Formula; Functional; Work function difference (film minus the substrate) [eV]
cubic LaPb3 (110)/tetragonal diplatinum silicide (112) junction; ML-r²SCAN+rVV10; -1.89
P63/mmc Ti2GaC(0001) on Imma BaAg2(011); ML-r²SCAN+rVV10; 2.46